Surrogate-model predictions

Task: estimate the surrogate HSE06 result for the C_O-V_O complex in cassiterite (SnO2) (remark: shallow levels aren't counted).
Answer: energy of the +4/+2 transition below the conduction band bottom 1.21 eV

Task: estimate the ML-HSE06 result for C on O's site next to interstitial Co in monoclinic ZrO2 (remark: shallow levels aren't counted).
Answer: ε(+5/+4) measured down from the conduction band edge 2.83 eV

Task: estimate the surrogate HSE06 result for a complex of iron substituting for aluminum and titanium replacing an aluminum atom in wurtzite AlN (P63mc) (remark: shallow levels aren't counted).
Answer: +1/0 thermodynamic level below the CBM 3 eV

Q: What does ML-estimated HSE06 give for Al on the Ti site paired with an extra, interstitial Li atom in rutile TiO2 (remark: shallow levels aren't counted)?
A: The ε(+1/0) measured down from the conduction band edge is 3.03 eV.

Task: estimate the estimated HSE06 result for one N atom in place of a host O atom next to substitutional Sn on the Hf site in hafnon, HfSiO4 (remark: shallow levels aren't counted).
Answer: CBM-referenced depth of ε(+2/+1) 6.05 eV

Q: What does ML-HSE06 give for a Br_N substitution paired with S in place of one N atom in h-BN (remark: shallow levels aren't counted)?
A: The charge transition level (0/-1) below the conduction band minimum is 0.37 eV.

Q: What does estimated HSE06 give for a nearest-neighbor pair of indium in place of one scandium atom and fluorine replacing an oxygen atom in cubic Sc2O3 (remark: shallow levels aren't counted)?
A: The transition level below conduction band (+1/-1) is 0.9 eV.

Task: estimate the ML-estimated HSE06 result for the 1NN complex of the Na_Y substitutional defect with Li at an interstitial site in cubic Y2O3 (Ia-3) (remark: shallow levels aren't counted).
Answer: 0/-1 transition level relative to the CBM (downward) 4.96 eV

Q: What does ML-predicted HSE06 give for Al on C's site next to interstitial Co in diamond (remark: shallow levels aren't counted)?
A: The transition level below conduction band (+1/0) is 4.89 eV.